Estimated by a model fitted to DFT

4H-silicon carbide, S incorporated on the Si sublattice paired with Sc incorporated on the Si sublattice (S_Si–Sc_Si)
functional: ML-HSE06
remark: shallow levels aren't counted
(+1/0) donor level above the valence band: 2.31 eV

alpha-SnO in P4/nmm, vacancy of O next to interstitial Cl
functional: estimated HSE06
pair binding energy for Fermi energy at the conduction band edge (isolated defects minus complex): 1.01 eV

alpha-alumina, As incorporated on the O sublattice paired with a H interstitial defect (As_O–H_i)
functional: surrogate HSE06
pair binding energy for Fermi energy at the valence band edge (isolated defects minus complex): -1.37 eV

2H-WS2 in P63/mmc, Na on W's site next to P on W's site
functional: ML-estimated HSE06
pair binding energy for neutral pair from neutral constituents (isolated defects minus complex): 0.95 eV